{"formula": "(112̄0) Gd₃ZnAlS₇ surface", "sg": "P6₃", "xc": "ML-r2SCAN", "ionization potential [eV]": 5.00}
{"formula": "Sr5Nb4O15", "sg": "P-3m1", "case": "(0001) surface", "xc": "ML-r²SCAN+rVV10", "ionization potential [eV]": 5.51}
{"formula": "(331) Mg₃CrN₄ surface", "sg": "P4̄3m", "xc": "ML-r2SCAN", "ionization potential [eV]": 4.20}
{"formula": "ZrVO₄(OH)", "sg": "P2₁/c", "case": "(010) facet", "xc": "ML-r²SCAN+U+rVV10", "ionization potential [eV]": 7.82}
{"formula": "CsTiAgSnF9", "sg": "P21/m", "case": "(010) surface", "xc": "ML-r2SCAN", "ionization potential [eV]": 4.59}
{"formula": "(100) Ba₂Sb₇I surface", "sg": "P2₁3", "xc": "ML-r2SCAN", "ionization potential [eV]": 4.43}
{"formula": "Ca4In6O13", "sg": "Amm2", "case": "(010) surface", "xc": "ML-r2SCAN", "ionization potential [eV]": 5.74}
{"formula": "(101) BeBPSO₈ surface", "sg": "P2", "xc": "ML-r2SCAN", "ionization potential [eV]": 8.42}
{"formula": "(001) Ca₂MoO₄ surface", "sg": "I4₁/acd", "xc": "ML-r2SCAN", "ionization potential [eV]": 2.30}
{"formula": "(100) Cu₈GeS₆ surface", "sg": "Pna2₁", "xc": "ML-r2SCAN", "ionization potential [eV]": 5.17}
{"formula": "RbAuNpS3", "sg": "Cmcm", "case": "(110) surface", "xc": "ML-r²SCAN+rVV10", "ionization potential [eV]": 4.01}
{"formula": "RaCu2O3", "sg": "P-3m1", "case": "(10-12) surface", "xc": "ML-r2SCAN", "ionization potential [eV]": 3.73}
{"formula": "(111) K₂Se surface", "sg": "Fm3̄m", "xc": "ML-r2SCAN", "ionization potential [eV]": 3.47}
{"formula": "(001) KHg₂AlSe₄ surface", "sg": "I222", "xc": "ML-r²SCAN+rVV10", "ionization potential [eV]": 5.71}
{"formula": "(101̄) YAlTiO₅ surface", "sg": "C2/c", "xc": "ML-r2SCAN", "ionization potential [eV]": 6.87}
{"formula": "AcSeI", "sg": "Pbca", "case": "(100) surface", "xc": "ML-r2SCAN", "ionization potential [eV]": 6.17}
{"formula": "YCoO3", "sg": "Pnma", "case": "(11-3) surface", "xc": "ML-r²SCAN+U+rVV10", "ionization potential [eV]": 5.90}
{"formula": "C12H9AgN4O3", "sg": "P-1", "case": "(011) surface", "xc": "ML-r2SCAN", "ionization potential [eV]": 5.49}
{"formula": "(170) K₂SiO₃ surface", "sg": "Cmcm", "xc": "ML-r2SCAN", "ionization potential [eV]": 3.76}
{"formula": "(112̄0) Co(OH)F surface", "sg": "R3m", "xc": "ML-r²SCAN+rVV10", "ionization potential [eV]": 4.58}
{"formula": "(001) Fr₂Ni₃Se₄ surface", "sg": "Fmmm", "xc": "ML-r2SCAN", "ionization potential [eV]": 2.89}
{"formula": "BaGeO3", "sg": "P212121", "case": "(001) surface", "xc": "ML-r2SCAN", "ionization potential [eV]": 5.43}
{"formula": "(130) MgAuInS₃ surface", "sg": "Cmcm", "xc": "ML-r²SCAN+rVV10", "ionization potential [eV]": 5.67}
{"formula": "(010) LiGeEuO₄ surface", "sg": "Pnma", "xc": "ML-r2SCAN", "ionization potential [eV]": 5.94}
{"formula": "(13̄1) LaTaON₂ surface", "sg": "P1", "xc": "ML-r2SCAN", "ionization potential [eV]": 4.90}
{"formula": "(010) Rb₂MgTe₂ surface", "sg": "Ibam", "xc": "ML-r²SCAN+rVV10", "ionization potential [eV]": 3.97}
{"formula": "(202̄1) K₃ScSb₂O₆ surface", "sg": "P3̄m1", "xc": "ML-r2SCAN", "ionization potential [eV]": 3.95}
{"formula": "(001) Ga₅SbSi₃Se₁₅ surface", "sg": "P2₁/m", "xc": "ML-r2SCAN", "ionization potential [eV]": 5.87}
{"formula": "(102) Zn₂OSe surface", "sg": "I4̄2d", "xc": "ML-r²SCAN+rVV10", "ionization potential [eV]": 5.98}
{"formula": "(0001) CaMg₂N₂ surface", "sg": "P3̄m1", "xc": "ML-r2SCAN", "ionization potential [eV]": 3.17}
{"formula": "(001) Fe₂ScSbS₅ surface", "sg": "P2₁", "xc": "ML-r²SCAN+rVV10", "ionization potential [eV]": 5.24}
{"formula": "Si₂(CdO₃)₂(CdO₄)", "sg": "C2/c", "case": "(010) facet", "xc": "ML-r2SCAN", "ionization potential [eV]": 6.12}